crystal; space group; functional; root mean square (RMS) electron velocity on the Fermi surface [×10⁵ m/s]
SrBa4Pd5; P4/mmm, no. 123; ML-r²SCAN; 5.43
Mg4PdCu3; R-3m, no. 166; ML-r²SCAN; 10.8
Y2PtAs6Ge4; R-3m, no. 166; ML-r²SCAN; 5.24
Zr2TiC2; P4/mbm, no. 127; ML-r²SCAN; 2.79
SrCa2Si2Ni2Pb6; P4/nmm; ML-r²SCAN; 6.12
Mg2FeGeN; P4/mmm, no. 123; ML-r²SCAN; 4.96
Y3ScS4; C2, no. 5; ML-r²SCAN; 7.19
NiWSe2; Pmna, no. 53; ML-r²SCAN+rVV10; 2.10
CaMg4Sn2; R-3m, no. 166; ML-r²SCAN; 6.38
NiCo3S4; R3m, no. 160; ML-r²SCAN+rVV10; 2.60
Er2Mg2Rh; I4/mmm, no. 139; ML-r²SCAN; 5.99
Hf8Si; I4/mmm, no. 139; ML-r²SCAN; 2.91
Ni3Zn2Al2; R-3m, no. 166; ML-r²SCAN; 6.77
Ru2AgZn3; P4/mmm; ML-r²SCAN; 5.05
NbIr3Si2; P4/mmm, no. 123; ML-r²SCAN; 8.0
Au3In2Sb; Immm, no. 71; ML-r²SCAN; 11.3
Sr2AgO; P2_1/c, no. 14; ML-r²SCAN+rVV10; 4.56
ScZrPb; P4/nmm; ML-r²SCAN; 3.26
Zr3PdGa3; C2/m, no. 12; ML-r²SCAN; 2.94
YV4Pt5; Cmcm, no. 63; ML-r²SCAN; 2.65
Mg8Sn4Bi; Pm-3m; ML-r²SCAN; 8.2
Fe3Hf4Si; I4/mmm, no. 139; ML-r²SCAN; 3.60
Sc2AuRh9; P4/mmm, no. 123; ML-r²SCAN; 3.46
Ca3La2Y3Al4; P3m1; ML-r²SCAN; 2.19